# Surrogate-model predictions for real and hypothetical materials

[ML-HSE06, on the structure from r2SCAN+rVV10] Cs2TlIBr2 (I4/mmm): ε∞ (HSE06) = 3.23
[an ML model of the study of adsorption in HSE06 (starting from r2SCAN's structures)] Sc5Fe2O12 (C2/m), (201) surface: adsorption energy E_ads of F at the HSE06 level = 0.97 eV
[ML-r2SCAN+rVV10] Na2SrNb2O7 (I4/mmm): effective mass of holes = 2.90 m_e
[ML-r2SCAN+rVV10] K2NaIn9Te9 (P-1), (112) surface: ionization potential = 4.63 eV
[ML-r2SCAN+rVV10] C2H3CuN4S(001) surface (P21/c), from the bulk band edges: ionization potential = 5.03 eV
[ML-HSE06 on a learned potential's paths] AgAlS2 (I-42d), Ag hopping between interstitial positions, ion charge: 1, path: the easiest: migration barrier = 0.08 eV
[ML-r2SCAN+rVV10 with HSE06 band edges] MoS2 monolayer on a Pt(110) electrode (remark: this method failed a lab check): Ec − EF at the interface = 0.89 eV
[ML-r2SCAN meta-GGA] Ga7BN8 (Cm): effective mass of holes = 1.46 m_e
[ML-r2SCAN meta-GGA] interface between crystalline Ti3TaN4 and a-SiO2 (remark: a learned potential made the glass): work of separation with slabs frozen at the interface geometry = 0.81 J/m2
[ML-r2SCAN meta-GGA] Ba9Sc2Si6O24 (R-3): effective mass of holes = 10.8 m_e
[ML-r2SCAN and r2SCAN+rVV10] AgAlTeO (Cc): static dielectric constant κ = 10.5
[ML-r2SCAN+rVV10] CuMgCdInTe4 (I-4): estimated electronic band gap = 1.05 eV